# Properties predicted by machine learning for possibly hypothetical materials (not simulated directly)

ML-DFT (r2SCAN) run on trigonal YHf2ZrN4 (yttrium hafnium zirconium nitride) in No. 164, (11-20) surface plane finished: work function Φ = 2.65 eV
ML-r2SCAN+rVV10 run on tetragonal CaCu2Sb2 (calcium copper antimonide) in No. 129, (201) surface plane finished: work function Φ = 4.13 eV
ML-DFT (r2SCAN) run on orthorhombic CoRh2Te2 (cobalt rhodium telluride) in No. 72, (100) surface plane finished: work function Φ = 4.55 eV
ML-r2SCAN+rVV10 run on Ni2MnGe in P4/mmm, (102) surface finished: work function Φ = 4.70 eV
ML-r2SCAN+rVV10 run on monoclinic Ca-Au-Ga compound Ca4AuGa in No. 15, (22-1) surface plane finished: work function Φ = 2.99 eV
ML-DFT (r2SCAN) run on monoclinic Ba-Sn-Bi compound Ba3Sn3Bi4 in No. 8, (131) surface plane finished: work function Φ = 3.52 eV
ML-DFT (r2SCAN) run on cubic Ta-Pt compound Ta3Pt in No. 223, (100) surface plane finished: work function Φ = 4.27 eV
ML-DFT (r2SCAN) run on monoclinic IrS2 (iridium sulfide) in No. 5, (101) surface plane finished: work function Φ = 5.57 eV